Approximate values from a learned model for materials that may not exist:

According to ML-r2SCAN, the (001) surface of BaSc2Si2O7F2 [P-1] (from the bulk band edges) has a valence band maximum below the vacuum level of 6.94 eV.
At the ML-r2SCAN+rVV10 level, the (112) surface of Tl2Ge2S5 [C2/c, no. 15] (from the bulk band edges) shows a valence band maximum below the vacuum level of 6.10 eV.